formula & functional & remark & unrelaxed work of separation [J/m²] \\
\hline
zirconia covered by NiTa, with 2 O/nm² at the interface & ML-DFT (r2SCAN) & a learned potential made the glass & 3.50 \\